Compound	Space group	System	Method	Ionization potential [eV]
Mg$_{5}$VO$_{6}$ (0001)	P-3m1	from the bulk band edges	ML-hybrid DFT (HSE06)	4.2